Machine-learning estimates, not calculations

| compound | symmetry | system | functional | result |
|---|---|---|---|---|
| Al2O3 | - | +2 state of Mn on interstitial sites, corundum | ML-r2SCAN | migration barrier 3.5 eV |
| Si3N4 | P63/m | interstitial Fe diffusion, β-phase, charge +3 | ML-r2SCAN | rate-limiting migration barrier 0.35 eV |
| Ge | Fd-3m | C migration by the interstitial mechanism, diamond-cubic, charge -2 | estimated r2SCAN | migration barrier 0.62 eV |
| tetragonal ZrO2 | - | Ga_Zr–V_Zr complex in charge state -5 | ML-predicted r2SCAN | kinetic barrier to long-range diffusion 2.76 eV |
| ZnS | F-43m | Br on interstitial sites with charge +1, zinc-blende | ML-HSE06 | hopping barrier for long-range diffusion 0.73 eV |
| BAs | - | Sb interstitial carrying total charge +1, zinc-blende | estimated r2SCAN | long-range migration barrier 1.89 eV |
| ZnO | P63mc | +2 state of diffusing Si interstitials, wurtzite | surrogate HSE06 | rate-limiting migration barrier 1.1 eV |
| In2O3 | - | Na on In moving with a neighbouring V_In in the -5 charge state, bixbyite | estimated r2SCAN | energy barrier for diffusion (excluding formation) 1.95 eV |
| CaF2 | Fm-3m | migration of interstitial Cr, fluorite-type, charge +1 | surrogate r2SCAN | activation energy for migration 1.72 eV |
| GeO2 | - | interstitial Sb in the +3 charge state, rutile | ML-estimated HSE06 | energy barrier for diffusion (excluding formation) 1.82 eV |
| ZrN | Fm-3m | Ge on Zr moving with a neighbouring V_Zr, rock-salt | estimated r2SCAN | rate-limiting migration barrier 3.14 eV |
| zinc-blende GaP | - | diffusing Y interstitials, q = +3 | ML-estimated r2SCAN | kinetic barrier to long-range diffusion 1.59 eV |